ML estimates for real and hypothetical materials (not first-principles results):

Calculations on the (11-20) surface of Mg2RuIn in P63/mmc with ML-r2SCAN meta-GGA yield a work function of 4.03 eV.
With ML-r2SCAN meta-GGA, we obtain for Br2GdBO6 in R3 an estimated band gap of 2.99 eV.
With ML-DFT (PBEsol), we obtain for CrGeAs in C2/m a formation energy of -0.08 eV per atom.
With ML-r2SCAN meta-GGA, we obtain for cubic Cr2CaPtO6 in Fm-3m a bulk modulus of 218 GPa.
With ML-HSE06 on a learned potential's paths, we obtain for interstitial S (S_i) diffusion in orthorhombic NaSr4SiS4 in Ccce (path: the easiest) a migration barrier of 0.71 eV.
With ML-r2SCAN meta-GGA, we obtain for trigonal BiRh2Te3 in P3m1 an estimated band gap of 0.00 eV.
With ML-r2SCAN meta-GGA, we obtain for triclinic NaTa2CrSbSe3S3 in P-1 an estimated band gap of 0.05 eV.
Calculations on orthorhombic ScV2In2I4Cl6F2 in P2221 with ML-r²SCAN+U yield an electron effective mass of 9.4 electron masses.
Calculations on Cs2Nd2(ReO3)(TeO3)Br4 in P21/m (temperature: 300) with ML-r2SCAN meta-GGA yield a mean lattice thermal conductivity with one isotope of each element at 300 K by the Boltzmann equation in r2SCAN of 0.52 W/(m K).
With ML-r²SCAN on a learned potential's paths, we obtain for Pb vacancy migration in orthorhombic lead metastannate in Pbam (ion charge: 2, path: the easiest) a migration barrier of 2.53 eV.
Calculations on monoclinic In3GaSe4 in P21/c with ML-r²SCAN+rVV10 yield a static dielectric constant of 14.5.
With ML-r²SCAN with HSE06's shift, we obtain for 88.2SiO2–4.3Al2O3–3.2B2O3–4.3TiO2 glass (mol%) (remark: a learned potential made the glass; this method failed a lab check) an estimated Tauc gap of 5.08 eV.
With ML-r²SCAN+rVV10, we obtain for amorphous Sn27Sb31Te31Se11 (remark: a learned potential made the glass) a formation energy of -0.06 eV/atom.
Calculations on tetragonal Mg6NiRh2 in P42/mnm with ML-r2SCAN meta-GGA yield a formation energy of -0.30 eV per atom.
With ML-r²SCAN+rVV10, we obtain for monoclinic NaSrAlTiO5(100) surface in C2 an ionization energy of 5.58 eV.
Calculations on Nb3Ni on amorphous Al2O3 with ML-r2SCAN meta-GGA (remark: a learned potential made the glass) yield a unrelaxed work of separation of 2.57 J/m².